ML estimates for materials that may not exist (not first-principles results):

* Os(0001) on Zr-terminated SrZrO3(010): ML-r2SCAN+rVV10 with HSE06 band edges electron barrier 2.3 eV
* Au(001) on YVO4(110): ML-r2SCAN+rVV10 with HSE06 band edges electron barrier 0.6 eV